Estimated by a model fitted to DFT

Ni(001)/W₂C(111) interface / ML-r2SCAN+rVV10 (remark: this method has passed no lab check, and failed one on pairs that react) / W_sep: 4.24 J/m2
Fd-3m YNi2(111) on I4/mmm HfH2(101) / ML-r2SCAN+rVV10 / W_sep: 2.42 J/m2
Li(110)/CaTiO₃(001) interface / ML-r2SCAN+rVV10 (remark: this method failed a lab check: a work of adhesion's change between two substrates) / W_sep: 1.28 J/m2
NbN(100) (Fm3̄m)/Nb₃Au(110) (Pm3̄n) stack / ML-r2SCAN+rVV10 / W_sep: 3.35 J/m2